Estimated by a model fitted to DFT

We ran ML-DFT-HSE06 on a pair made of C at the Ti position and Ge at the Ti position in anatase TiO2 and found that its binding energy (positive if they attract) (C_Ti(0) + Ge_Ti(0) → C_Ti–Ge_Ti(0)) is 0.25 eV.
We ran ML-estimated DFT-HSE06 on a pair made of Te at the O position and Ti at the Hf position in monoclinic HfO2 (space group P21/c, no. 14) (remark: shallow levels aren't counted) and found that its transition level above valence band (+6/+4) is 0.85 eV.
We ran ML-predicted DFT-HSE06 on a pair made of Fe at the Zn position and Re at the Zn position in ZnO and found that its binding energy (positive if they attract) (Fe_Zn(0) + Re_Zn(+1) → Fe_Zn–Re_Zn(+1)) is 0.24 eV.
When Pt hopping between interstitial positions in LiTaO3 (space group R3c, no. 161) (rhombohedral, charge state +2) is calculated with surrogate DFT-HSE06, the migration barrier is 2.02 eV.
When a pair made of C at the O position and a missing Be atom in wurtzite BeO (space group P63mc, no. 186) is calculated with surrogate DFT-HSE06 (remark: shallow levels aren't counted), the transition level below conduction band (+2/+1) is 6.88 eV.
We ran estimated DFT-HSE06 on a pair made of Nb at the Ge position and Zn at the Ge position in tetragonal GeO2 and found that its binding energy (positive if they attract) (between neutral defects) is 3.8 eV.
We ran ML-estimated DFT-HSE06 on a pair made of C at the O position and La at the Mg position in MgO (remark: shallow levels aren't counted) and found that its transition level below conduction band (+2/+1) is 4.59 eV.
When a pair made of C at the O position and Cl at the O position in hexagonal La2O3 is calculated with surrogate DFT-HSE06, the binding energy (positive if they attract) (Fermi level at the conduction band's bottom) is 0.18 eV.
We ran estimated DFT-HSE06 on interstitial Be next to interstitial Na in rutile SnO2 (space group P42/mnm) (remark: shallow levels aren't counted) and found that its transition level above valence band (+3/+1) is 2.7 eV.
We ran estimated DFT-HSE06 on a pair made of Ga at the Hf position and Sc at the Hf position in HfZrO4 (space group Pc, no. 7) (long-range-ordered alloy) and found that its binding energy (positive if they attract) (Ga_Hf(0) + Sc_Hf(0) → Ga_Hf–Sc_Hf(0)) is 0.82 eV.
We ran surrogate DFT-HSE06 on Na on Si's site next to a vacancy of Hf in HfSiO4 (space group I41/amd) and found that its binding energy (positive if they attract) (between neutral defects) is 3.32 eV.
When Ca on Ga's site next to interstitial Co in wurtzite GaN (space group P63mc) is calculated with estimated DFT-HSE06 (remark: shallow levels aren't counted), the transition level above valence band (+2/+1) is 0.52 eV.
We ran ML-DFT-HSE06 on a pair made of Nb at the Si position and Cu at an interstitial site in α-quartz SiO2 and found that its binding energy (positive if they attract) (Nb_Si(-1) + Cu_i(-1) → Nb_Si–Cu_i(-2)) is 0.29 eV.
We ran ML-predicted DFT-HSE06 on B on Ga's site next to Ca on Ga's site in zinc-blende GaP (space group F-43m) and found that its binding energy (positive if they attract) (between neutral defects) is 0.26 eV.
We ran ML-predicted DFT-HSE06 on a pair made of In at the Ca position and P at the F position in CaF2 (space group Fm-3m, no. 225) and found that its binding energy (positive if they attract) (In_Ca(+1) + P_F(+6) → In_Ca–P_F(+7)) is -1.63 eV.
When a pair made of an Au substitutional and Cl at an interstitial site in Si is calculated with ML-estimated DFT-HSE06, the binding energy (positive if they attract) (Fermi level at the valence band's top) is 0.67 eV.
When As on O's site next to W on Al's site in θ-Al2O3 (space group C2/m) is calculated with estimated DFT-HSE06 (remark: shallow levels aren't counted), the transition level above valence band (+4/+3) is 0.69 eV.
We ran ML-predicted DFT-HSE06 on Lu on Ga's site next to a vacancy of O in β-Ga2O3 (space group C2/m) and found that its binding energy (positive if they attract) (between neutral defects) is -0.11 eV.
We ran ML-DFT-HSE06 on a pair made of a single vacancy and Na at an interstitial site in Ge (remark: shallow levels aren't counted) and found that its transition level below conduction band (-1/-2) is 0.45 eV.
We ran ML-predicted DFT-HSE06 on Nb on In's site next to Zn on In's site in CuAu-I ordered InGaAs2 (space group P-4m2) (an ordered alloy) and found that its binding energy (positive if they attract) (Fermi level at the conduction band's bottom) is 0.05 eV.
When F migration by the interstitial mechanism in GaAs (space group F-43m) (zinc-blende, charge +1) is calculated with ML-DFT-r2SCAN, the migration barrier is 1.25 eV.
We ran estimated DFT-HSE06 on a pair made of Be at the Si position and a Si-on-N antisite defect in beta-Si3N4 (remark: shallow levels aren't counted) and found that its transition level above valence band (+3/+2) is 1.05 eV.
We ran ML-predicted DFT-HSE06 on a pair made of I at the Si position and Re at the Si position in 3C-SiC (space group F-43m, no. 216) (remark: shallow levels aren't counted) and found that its transition level below conduction band (+3/+2) is 1.52 eV.
We ran estimated DFT-r2SCAN on P hopping between interstitial positions in AlN (charge state +1) and found that its migration barrier is 1.21 eV.